At the ML-r²SCAN level, ScTi4P2C4 (P4mm) shows a Fermi-level density of states of 0.232 per eV per atom.

At the ML-r²SCAN level, Ti3Ru8Pt (P3m1) shows a Fermi-level density of states of 0.92 per eV per atom.

At the ML-r²SCAN level, Ba2 La6 Pt1 Rh1 (Fm-3m, No. 225) shows a Fermi-level density of states of 1.09 per eV per atom.

At the ML-r²SCAN level, Co2 La1 Si1 (Cmcm, No. 63) shows a Fermi-level density of states of 0.491 per eV per atom.

According to ML-r²SCAN, Ag2 Ga1 Zn4 (P3m1, No. 156) has a Fermi-level density of states of 0.255 per eV per atom.

At the ML-r²SCAN level, Al1 Cu4 La2 Ni4 Pd1 (Cm, No. 8) shows a Fermi-level density of states of 0.481 per eV per atom.

According to ML-r²SCAN+rVV10, CaRhIn (P-6m2) has a Fermi-level density of states of 0.480 per eV per atom.

According to ML-r²SCAN, Hf3 La2 Pt4 Zn1 (P-4m2, No. 115) has a Fermi-level density of states of 0.80 per eV per atom.

At the ML-r²SCAN level, Au2 Cu5 Ga1 Rh2 Zn6 (P3, No. 143) shows a Fermi-level density of states of 0.312 per eV per atom.

At the ML-r²SCAN level, In4 N7 Rh4 Ti2 Y6 (I4/mmm, No. 139) shows a Fermi-level density of states of 0.263 per eV per atom.

According to ML-r²SCAN, B2 Ca1 Pd8 Y1 (P6/mmm, No. 191) has a Fermi-level density of states of 0.262 per eV per atom.

At the ML-r²SCAN level, Nb2 S4 Tl1 (Amm2, No. 38) shows a Fermi-level density of states of 0.374 per eV per atom.

According to ML-r²SCAN, Bi1 Zn12 (I4/mmm, No. 139) has a Fermi-level density of states of 0.295 per eV per atom.

According to ML-r²SCAN, Hf2MnCuIr2Al2 (P-4m2) has a Fermi-level density of states of 0.317 per eV per atom.

At the ML-r²SCAN level, Ag1 Cu8 Rh3 (F-43m, No. 216) shows a Fermi-level density of states of 0.663 per eV per atom.

According to ML-r²SCAN+rVV10, As3 Sr5 Ta9 (R3c, No. 161) has a Fermi-level density of states of 0.600 per eV per atom.

According to ML-r²SCAN, Al8 Sb4 Th1 (I4/mmm, No. 139) has a Fermi-level density of states of 0.423 per eV per atom.

According to ML-r²SCAN, Sr2Au3Zn6 (P-62m) has a Fermi-level density of states of 0.388 per eV per atom.

At the ML-r²SCAN+U level, Ba1 Cu3 Fe4 O12 (Im-3, No. 204) shows a Fermi-level density of states of 0.179 per eV per atom.

According to ML-r²SCAN+rVV10, Al1 Mg8 Sc3 Sn4 (Pm, No. 6) has a Fermi-level density of states of 0.372 per eV per atom.

At the ML-r²SCAN level, Co2 Ru1 V1 (P4/mmm, No. 123) shows a Fermi-level density of states of 0.82 per eV per atom.

At the ML-r²SCAN level, Fe3 La8 Rh1 (Cm, No. 8) shows a Fermi-level density of states of 0.84 per eV per atom.

According to ML-r²SCAN, Co1 Pd1 Si2 Zn1 (I-4m2, No. 119) has a Fermi-level density of states of 0.286 per eV per atom.

According to ML-r²SCAN, Ba1 Y2 (P4/nmm, No. 129) has a Fermi-level density of states of 0.89 per eV per atom.

At the ML-r²SCAN level, MnScRuPt (Cc) shows a Fermi-level density of states of 0.473 per eV per atom.

According to ML-r²SCAN, B2 Ge1 Ir5 Mn2 (P4/mbm, No. 127) has a Fermi-level density of states of 0.166 per eV per atom.

At the ML-r²SCAN level, Au3 C2 Ge8 Ir3 La2 Y2 (P-3m1, No. 164) shows a Fermi-level density of states of 0.373 per eV per atom.

According to ML-r²SCAN, Ca4In3Zn (Pmm2) has a Fermi-level density of states of 0.437 per eV per atom.

According to ML-r²SCAN+rVV10, Te6Sb5Se (C2/m) has a Fermi-level density of states of 0.426 per eV per atom.

At the ML-r²SCAN level, Cr4 Cu1 V2 (R-3m, No. 166) shows a Fermi-level density of states of 0.653 per eV per atom.

According to ML-r²SCAN, Rh2 Ru1 Y5 (Pbam, No. 55) has a Fermi-level density of states of 0.551 per eV per atom.

At the ML-r²SCAN level, Y5ZrZn4 (P4/mmm) shows a Fermi-level density of states of 0.84 per eV per atom.